Formula & Theory & Remark & ρ [g cm⁻³] \\
\hline
amorphous Co75Ti25 oxide & ML-r2SCAN+rVV10 & a learned potential made the glass & 5.1 \\